Q: What does ML-DFT (r2SCAN) give for PdSi (space group Pmmn)?
A: The widest phonon gap is 23 cm-1.

Task: estimate the ML-DFT (r2SCAN) result for MgSc2S4 (space group C2/m).
Answer: widest phonon gap 0 cm-1

Task: estimate the ML-DFT (r2SCAN) result for Yb2YAl9B12O36 (space group P-1).
Answer: widest phonon gap 164 cm-1

Task: estimate the ML-DFT (r2SCAN) result for La6FeSn2Te14 (space group P3).
Answer: widest phonon gap 21 cm-1

Task: estimate the ML-DFT (r2SCAN) result for PbNbF7 (space group P21/m).
Answer: widest phonon gap 65 cm-1

Task: estimate the ML-r2SCAN+U result for defect spinel Zn2Ti3O8.
Answer: widest phonon gap 15 cm-1

Q: What does ML-r2SCAN+rVV10 give for CaF2 (space group Pnnm)?
A: The widest phonon gap is 0 cm-1.

Task: estimate the ML-DFT (r2SCAN) result for V4CN3 (space group P1).
Answer: widest phonon gap 59 cm-1

Q: What does ML-DFT (r2SCAN) give for Ba2Mn2O4Se (space group Pnma)?
A: The widest phonon gap is 31 cm-1.

Q: What does ML-DFT (r2SCAN) give for SrAg2PtS4 (space group I222)?
A: The widest phonon gap is 42 cm-1.

Task: estimate the ML-r2SCAN+U result for cubic Rb2MnF6.
Answer: widest phonon gap 204 cm-1

Task: estimate the ML-DFT (r2SCAN) result for Lu2Be2GeO7 (space group P-421m).
Answer: widest phonon gap 53 cm-1

Q: What does ML-DFT (r2SCAN) give for RhLa2 (space group I4/mcm)?
A: The widest phonon gap is 0 cm-1.

Task: estimate the ML-DFT (r2SCAN) result for Ca6Te2S3O9 (space group C2/c).
Answer: widest phonon gap 89 cm-1

Q: What does ML-DFT (r2SCAN) give for La3AgSnSe7 (space group P63)?
A: The widest phonon gap is 31 cm-1.

Q: What does ML-DFT (r2SCAN) give for Rb8TiGe3O12 (space group P-1)?
A: The widest phonon gap is 164 cm-1.